Neural-network predictions for known or invented materials.

1. Ca2MgP2 [Cmc2_1], lanthanum-for-calcium substitution, optimal growth conditions for forming the defect: ML-r²SCAN+rVV10 with HSE06 band edges (remark: further charges may be stable) defect formation energy at the valence band maximum (q = 0) 1.0 eV